Machine-learning estimates, not calculations

TaN(112̄0) [P6̄m2]/tetragonal MoO₂(100) / ML-r²SCAN+rVV10 / interface separation energy 2.09 J/m²
cubic FeCo(110)/cubic CuI(110) / ML-r²SCAN+rVV10 (remark: this method failed a lab check: work of separation) / interface separation energy 1.53 J/m²
AgMg(110) on Sc-ended ScB2(11−21) (aluminium diboride structure) / ML-r²SCAN+rVV10 (remark: this method has passed no lab check, and failed one on pairs that react) / work of interfacial separation per unit area 1.56 J/m²
rhombohedral ScCl₃(0001)/cubic Si(111) / ML-r²SCAN+rVV10 / interface separation energy 0.3 J/m²
hexagonal Co(101̄0)/hexagonal TaB₂(0001) / ML-r²SCAN+rVV10 / interface separation energy 4.97 J/m²
tetragonal W₅Si₃(110)/cubic TiNiSn(110) / ML-r²SCAN+rVV10 (remark: this method failed a lab check: work of separation) / interface separation energy 3.79 J/m²
orthorhombic Y₄C₅(010)/TiO₂(101) [I4₁/amd] / ML-r²SCAN+rVV10 (remark: this method failed a lab check: work of separation) / interface separation energy 2.31 J/m²
cubic CoSi₂(110)/cubic LiZn(110) / ML-r²SCAN+rVV10 / interface separation energy 2.61 J/m²
hexagonal LaCu₂(101̄1)/cubic NiMnSb(100) / ML-r²SCAN+rVV10 / interface separation energy 2.63 J/m²
cubic LaSn₃(100)/tetragonal CaMoO₄(001) / ML-r²SCAN+rVV10 (remark: this method failed a lab check: work of separation) / interface separation energy 0.94 J/m²
Fm-3m Co(100) on I41/amd BaCu2O2(112) / ML-r²SCAN+rVV10 (remark: this method failed a lab check: work of separation) / interface separation energy 1.89 J/m²
R-3 Y6WO12(10-11) on Pnma Sr2Ge(010) / ML-r²SCAN+rVV10 / interface separation energy 1.89 J/m²